At the ML-r2SCAN+U and HSE06 level, Tl7Cr8Sn2F53 in P1 shows a static k value of 6.4.
At the ML-r2SCAN and r2SCAN+rVV10 level, tetragonal ClCs2HS in No. 129 shows a static k value of 6.0.
According to ML-HSEsol, monoclinic Li3SbSe4 in No. 12 has a static k value of 26.
According to ML-r2SCANh, triclinic AgLiMn2Mo2O12 in No. 2 has a static k value of 12.
At the ML-r2SCANh level, orthorhombic O8Sr2Tl3Y in No. 26 shows a static k value of 20.
According to ML-r2SCAN meta-GGA, orthorhombic C14H12N2O5 in No. 69 has a static k value of 4.2.
At the ML-r2SCAN meta-GGA level, Ca3VN3 in Cmcm shows a static k value of 17.
At the ML-r2SCAN+U, with HSE06's ε∞ level, monoclinic HfInO4 in No. 12 shows a static k value of 12.
At the ML-r2SCAN+U level, monoclinic F8Hg2Mn in No. 12 shows a static k value of 9.
According to ML-r2SCAN meta-GGA, hexagonal C4GeSi3 in No. 187 has a static k value of 10.
At the ML-r2SCAN and r2SCAN+rVV10 level, orthorhombic FISe in No. 62 shows a static k value of 19.
According to ML-r2SCAN meta-GGA, tetragonal CsF2Rb in No. 123 has a static k value of 8.
At the ML-r2SCAN meta-GGA level, monoclinic Ba2Sb3Zn2 in No. 12 shows a static k value of 22.
According to ML-HSE06 hybrid DFT, monoclinic AgO8TlW2 in No. 12 has a static k value of 16.
According to ML-r2SCAN+U+rVV10 and HSE06, monoclinic Br7K3Mn2 in No. 8 has a static k value of 8.
According to ML-r2SCAN meta-GGA, K2ZrZn5Cd3S17 in P21/m has a static k value of 11.
At the ML-r2SCAN meta-GGA level, LiBa2TcN4 in P21/m shows a static k value of 15.
According to ML-HSE06+D3, BaErAgS3 in C2/m has a static k value of 15.
At the ML-r2SCAN meta-GGA level, rhombohedral HoLiSe2 in No. 166 shows a static k value of 19.
According to ML-r2SCANh, orthorhombic N3WY in No. 33 has a static k value of 52.
At the ML-r2SCAN meta-GGA level, monoclinic Ca3MoO5 in No. 15 shows a static k value of 16.
At the ML-r2SCAN+rVV10 level, tetragonal CaCs2Cu3Se8SiTa in No. 121 shows a static k value of 8.
According to ML-r2SCAN meta-GGA, monoclinic calcium orthostannate in No. 9 has a static k value of 14.
According to ML-r2SCAN meta-GGA, PbRuO3 in Pbam has a static k value of 73.